# Machine-learning estimates for real and hypothetical materials (not simulated directly)

ML-DFT (r2SCAN) run on Pt15Mg4Sb (P4/mmm), point defect V_Pt^{0}, μ_Pt at the Pt-rich limit finished: change in net magnetic moment = 0.0 μ_B
ML-r2SCAN+U run on GdVO3 (R-3c), point defect Vac_Gd^{0}, μ_Gd at the Gd-rich limit finished: change in net magnetic moment = -3.4 μ_B
ML-DFT (r2SCAN) run on In7Cu3 (Im-3m), point defect V_Cu^{0}, μ_Cu at the Cu-rich limit finished: change in net magnetic moment = 0.0 μ_B
ML-DFT (r2SCAN) run on AlSc3O6 (R-3), point defect V_O^{0}, μ_O at the O-rich limit finished: change in net magnetic moment = 0.0 μ_B
ML-DFT (r2SCAN) run on Sc3LaO6 (C2), point defect V_O^{0}, μ_O at the O-rich limit finished: change in net magnetic moment = 0.0 μ_B
ML-r2SCAN+rVV10 run on CrS3 (chromium(VI) sulfide) (P2_1/m), point defect V_Cr^{0}, μ_Cr at the Cr-rich limit finished: change in net magnetic moment = 1.5 μ_B
ML-r2SCAN+rVV10 run on Ca3Pa2Se8 (C2/m), neutral Pa vacancy, Pa-rich finished: change in net magnetic moment = 1.1 μ_B
ML-DFT (r2SCAN) run on Mn2TaB4 (Immm), point defect V_Ta^{0}, μ_Ta at the Ta-rich limit finished: change in net magnetic moment = 1.4 μ_B